Surrogate-model predictions

With estimated r2SCAN+rVV10, we obtain for a gallium phosphide (110)/dysprosium chloride (010) junction an ideal work of separation (W_sep) of 0.2 J m⁻².